# Approximate values from a learned model for known or invented materials (not calculations)

AlZn on amorphous HfO2 by ML-DFT (r2SCAN) (remark: a learned potential made the glass) → unrelaxed work of separation 1.9 J/m²
BeSb2 (P2/m), at 300 K by ML-r2SCAN+rVV10 → isotopically pure lattice thermal conductivity 22 W/(m K)
Na3Sb(10-10)/hexagonal MoTe2(0001) heterointerface, fit 2 by ML-r2SCAN+rVV10 with HSE06 band edges → valence offset (film less substrate) 0.8 eV
Yb2Si2PdRu4 (Pnma) by ML-DFT (r2SCAN) → shear modulus 63 GPa
Ca2CuF6 (Cmce) by ML-r2SCAN and HSE06 → static dielectric constant 7
BaPd2Sn3 (P6/mmm), (10-13) surface by ML-DFT (r2SCAN) → work function 3.7 eV
SrMn(CO3)2 (P63/m) by ML-r2SCAN+U → electron effective mass 1.2 electron masses
Be3PbBr2 (Cmcm) by ML-DFT (r2SCAN) → hole mass 0.6 m_e
cadmium telluride (F-43m) by ML-r2SCAN+rVV10 → static dielectric constant 10
Sr0.5Pb0.5Sn0.75Ti0.25O3/CaSnO3 on KNbO3(001) by an ML model of a dielectric-dependent hybrid+SOC (remark: this method failed a lab check) → electron barrier from the first layer into the second -0.5 eV
K4NaInS4 (P-4) by ML-r2SCAN+rVV10 → formation energy -1.3 eV per atom
CdSe0.375Te0.625/In0.625Al0.375Sb on In0.5625Ga0.4375As(110) by ML-HSE06+SOC (remark: this method failed a lab check) → electron barrier from the first layer into the second 0.4 eV
monolayer ZrSe2 on AuAl2(111) by ML-r2SCAN+rVV10 with HSE06 band edges (remark: this method failed a lab check) → electron barrier 0.3 eV
Sc3Ni3Bi4 (I-43d), neutral Ni-site vacancy (VNi), Ni-rich by ML-DFT (r2SCAN) → formation energy 0.0 eV
(10-12) Ba5Sn3 surface (P6_3/mcm) by ML-RPBE → adsorption energy of H by RPBE -0.4 eV
scandium oxide (C2/m), substitutional N impurity at the O site (NO), in the growth that favours it most by ML-r2SCAN with HSE06 band edges (remark: further charges may be stable) → formation energy with Fermi level in mid gap 1.4 eV
ZnSnF6(01-12) with a Te(10-10) overlayer by ML-r2SCAN+rVV10 (remark: this method failed a lab check) → work of separation 0.2 J/m²
La0.5Bi0.5Al0.75In0.25O3–KTa0.25Nb0.75O3 heterointerface grown on BaTiO3(001) by an ML model of a dielectric-dependent hybrid+SOC (remark: this method failed a lab check) → electron barrier from the first layer into the second -1.5 eV
TiAl(101) on MoSi2(101) (molybdenum disilicide structure) by ML-r2SCAN+rVV10 (remark: this method failed a lab check) → work of separation 3.7 J/m²
GaP(110)–Pd5B2 interface by ML-DFT (r2SCAN) → interface energy 0.6 J/m²
(130) LiCrHfO4 surface (Imma) by ML-DFT (r2SCAN) → ionization energy 4.6 eV
glassy Fe80Hf9Si11 (at.%) by ML-DFT (r2SCAN) (remark: a learned potential made the glass) → formation energy 0.0 eV/atom
TiIn2Ge (R-3m) by ML-DFT (r2SCAN) → estimated band gap 0.0 eV
Ca3CuZn2 (Pnma) by ML-DFT (r2SCAN) → plasma frequency 2.9 eV